Machine-learning estimates, not calculations

{"compound": "scandium monoselenide (100)/strontium(0001)", "method": "surrogate r2SCAN+rVV10", "W_sep [J/m2]": 0.98}
{"compound": "I4/mcm Mo5Si3(101) on Pm-3m ErMg(111)", "method": "surrogate r2SCAN+rVV10", "W_sep [J/m2]": 3.36}
{"compound": "niobium carbide (100)/Y6WO12(01-12)", "method": "surrogate r2SCAN+rVV10", "remark": "this method failed a lab check: work of separation", "W_sep [J/m2]": 1.18}
{"compound": "GeAsSe(001)/lead selenide (100)", "method": "surrogate r2SCAN+rVV10", "W_sep [J/m2]": 0.3}
{"compound": "HfMo2(110)/Hf5Si3(10-10)", "method": "surrogate r2SCAN+rVV10", "W_sep [J/m2]": 5.61}
{"compound": "YCo5(0001)/selenium dioxide (100)", "method": "surrogate r2SCAN+rVV10", "remark": "this method failed a lab check: work of separation", "W_sep [J/m2]": 1.98}
{"compound": "bismuth iridate (100)/Zr3GeO8(001)", "method": "surrogate r2SCAN+rVV10", "remark": "this method failed a lab check: work of separation", "W_sep [J/m2]": 1.47}
{"compound": "LuMg(111)/FeNi(101)", "method": "surrogate r2SCAN+rVV10", "W_sep [J/m2]": 3.04}
{"compound": "NaRhO2(10-14)/CuRhO2(01-12)", "method": "surrogate r2SCAN+rVV10", "W_sep [J/m2]": 2.54}
{"compound": "V2GaC(0001)/fcc cobalt(111)", "method": "surrogate r2SCAN+rVV10", "W_sep [J/m2]": 5.45}
{"compound": "hafnium(0001)/yttrium diboride (10−11) (aluminium diboride structure)", "method": "surrogate r2SCAN+rVV10", "remark": "this method has passed no lab check, and failed one on pairs that react", "W_sep [J/m2]": 3.05}
{"compound": "iron rhodium (110)/lanthanum antimonide (100)", "method": "surrogate r2SCAN+rVV10", "W_sep [J/m2]": 1.97}
{"compound": "Fm-3m Al(110) on P63/mmc AuSn(10-11)", "method": "surrogate r2SCAN+rVV10", "W_sep [J/m2]": 1.93}
{"compound": "I4/mmm Pt2Si(100) on P4/nmm LaOF(001)", "method": "surrogate r2SCAN+rVV10", "remark": "this method failed a lab check: work of separation", "W_sep [J/m2]": 0.85}
{"compound": "sodium phosphide (10-10)/ceria(111)", "method": "surrogate r2SCAN+rVV10", "W_sep [J/m2]": 0.62}
{"compound": "LaMg(110)/zinc aluminate (111)", "method": "surrogate r2SCAN+rVV10", "remark": "this method failed a lab check: work of separation", "W_sep [J/m2]": 3.02}